Neural-network predictions for possibly hypothetical materials

CsNaRe2O8 (P-3m1, no. 164), H_i center
functional: an ML model of the study of a defect (r2SCAN, against HSE06's band edges)
remark: further charges may be stable
defect's formation energy in mid-gap, under the growth that favours it: 0.8 eV

Ni8Zn (P-31m, no. 162), Ni vacancy hopping, path: the easiest
functional: ML-r2SCAN on a learned potential's paths
migration barrier: 1.1 eV